Approximate values from a learned model for possibly hypothetical materials:

Compound, Method, Density [g/cm³]
amorphous Te0.89Ge0.11, an ML model of a learned potential, 5.60